Estimated by a model fitted to DFT

C2/m TaAs₂(201̄)/Pnma SrCaSi(100) by ML-predicted r2SCAN+rVV10 (remark: this method failed a lab check: work of separation) -> work of separation (WoS) 1.44 J/m^2